Output of a DFT surrogate for known or invented materials (not simulated directly):

## Ca2SiS4 in P2_1/m
ML-r2SCAN+rVV10 results
widest phonon gap: 93 cm-1

## Na3LaTiO5 in Pnma
ML-r2SCAN meta-GGA results
widest phonon gap: 47 cm-1

## Mn2SnPO4F5 in Pnma
ML-r2SCAN meta-GGA results
widest phonon gap: 232 cm-1

## Ti10Sc6Mg in P-31m
ML-r2SCAN meta-GGA results
widest phonon gap: 1 cm-1

## Pb2(AlO3)Br in P321
ML-r2SCAN meta-GGA results
widest phonon gap: 120 cm-1

## LuMgHg2BO6 in C2/m
ML-r2SCAN meta-GGA results
widest phonon gap: 151 cm-1

## Cs2SO4 in Pnma
ML-r2SCAN meta-GGA results
widest phonon gap: 416 cm-1

## Nd2GeS5 in Pbam
ML-r2SCAN meta-GGA results
widest phonon gap: 3 cm-1